Estimates, from a fitted model

For each compound: ML-estimated elastic stiffness constant C13 [GPa]; ML-estimated compression modulus [GPa]
Cd₅Ba = 28.6, 39.3
Ni₂Ga₂ScC = 107, 148
Co₂Rb₅Si₂₃ = 38.9, 69
Ca₂P = 18.5, 49.1
SN2 (P41212) = 5.7, 9.6
In₀.₉Sc₀.₁N = 106, 130
Mn₁.₅Si₂.₅ = 75, 154
Mn5Sb3 = 36.1, 43.7
Ga₂Nb = 69, 130
MnH₂ = 37.1, 73
Hg₃NbBr₈ = 9.5, 13.8
ZnHF (P4/nmm, no. 129) = 30.1, 38.4
BaBrCl = 21.9, 31.6
Al0.57Y0.43As = 46.0, 70
Sn₂CaAs₂ (I4/mmm, no. 139) = 28.4, 49.0
Tl₃Te₃As = 15.1, 18.0
GaO = 61, 95
Au₅In = 113, 132
TiB₁.₈₁₂₄In₀.₁₅₇₆ = 92, 221
HgH (I4/mmm, no. 139) = 19.9, 21.1
LiTaS3 = 31.9, 50
Al₀.₀₈Ga₀.₉₂AgSe₂ = 50, 53